crystal & space group & method & estimated Eg (direct) [eV] \\
\hline
Sr7GaBi2AuS12 & Cm, #8 & ML-r2SCAN+rVV10 & 1.69 \\
Ag3CeBi2S6 & C2/m, #12 & ML-r2SCAN+rVV10 & 0.48 \\
NaAgSn2F6 & R3 & ML-HSE06 & 4.75 \\
HgC2S3 & Cmc21, #36 & ML-HSE06 & 2.59 \\
YSb3O4Br4 & Amm2, #38 & ML-HSE06 & 2.96 \\
In2GeSeS4 & P-3, #147 & ML-HSE06 & 2.17 \\
Ag9GeTe6P3Se7 & Pmn21 & ML-HSE06 & 1.13 \\
C34H24Cl2O6 & P-1 & ML-r2SCAN+rVV10 & 2.24 \\
NaCuNpTe3 & Cmcm, #63 & ML-HSE06 & 1.18 \\
C10H8HgBr2O2S2 & C2/c, #15 & ML-r2SCAN+rVV10 & 2.91 \\
C15H16F3NO4 & P-1 & ML-HSE06 & 3.63 \\
BGa4Sb5 & Cmc21 & ML-HSE06 & 0.84 \\